Surrogate-model predictions

- 4H-CSi [P63mc, No. 186], substitutional Ti on the C site neighboring substitutional Ga on the Si site: ML-hybrid DFT (HSE06) Eb (energy released on pairing) for Ga_Si (q = -1) + Ti_C (q = 0) → (Ga_Si-Ti_C) (q = -1) 0.06 eV
- m-HfO2, vanadium interstitial defect neighboring substitutional As on the Hf site: estimated hybrid DFT (HSE06) Eb (energy released on pairing) for As_Hf (q = +1) + vanadium_i (q = +1) → (As_Hf-vanadium_i) (q = +2) 1.23 eV
- ZrO2 [P21/c], Ge migration by the interstitial mechanism, monoclinic, charge +2: surrogate DFT (r2SCAN) migration barrier 2.94 eV